Approximate values from a learned model for materials that may not exist:

RuIn3(101) deposited on TiO2(101) (I41/amd) | ML-r²SCAN+rVV10 with HSE06 band edges | valence band offset (RuIn3 relative to TiO2): 3.16 eV